Q: What does ML-r2SCANh give for TlAg₃S₂ (space group Pbcn)?
A: The static relative permittivity is 23.6.

Task: estimate the ML-r2SCAN with HSE06 band edges result for a Li monovacancy in Rb₃Li₃Ta₂O₈ (space group P-1) (remark: further charges may be stable).
Answer: (-1/0) acceptor level above the valence band 1.63 eV

Task: estimate the ML-r2SCAN+rVV10 with HSE06 band edges result for a Ta₂N(10-10) contact to CaMnO₃(100) (remark: this method failed a lab check).
Answer: Schottky barrier Φn -0.14 eV

Q: What does ML-DFT (r2SCAN) give for a (010) slab of SrPdO₂ (space group P2₁/c) (from the bulk band edges)?
A: The ionisation energy is 3.68 eV.

Task: estimate the ML-r2SCAN+rVV10 result for the Ti₂AlN(0001)/InN(0001)A interface (remark: this method failed a lab check).
Answer: work of interfacial separation 4.83 J/m^2

Task: estimate the ML-r2SCAN with HSE06's shift result for non-crystalline SiO₂-WO₃-HfO₂ (molar ratio 45:35:20) (remark: a learned potential made the glass; this method failed a lab check).
Answer: predicted Tauc band gap 4.43 eV

Task: estimate the ML-r2SCAN+rVV10 result for the TaN(10-10) [P-6m2]/ZnGa₂O₄(100) interface (remark: this method failed a lab check).
Answer: work of interfacial separation 1.50 J/m^2

Task: estimate the ML-DFT (r2SCAN) result for LaCo3Ni2 (space group P6/mmm).
Answer: B0 134 GPa

Q: What does ML-RPBE give for a (114) slab of Y₂Rh₂Sn (space group Immm)?
A: The DFT-RPBE adsorption energy E_ads of H is -0.47 eV.

Task: estimate the ML-r2SCAN+rVV10 result for Zn4Se3Cl2 (space group Pmn21).
Answer: B0 35.1 GPa

Q: What does ML-DFT (r2SCAN) give for amorphous Sn90Zr10 (remark: a learned potential made the glass)?
A: The mass density is 6.37 g/cm^3.

Q: What does ML-DFT (r2SCAN) give for Sr₂Ag₅In₄ (space group P2₁/c)?
A: The shear modulus G is 21.3 GPa.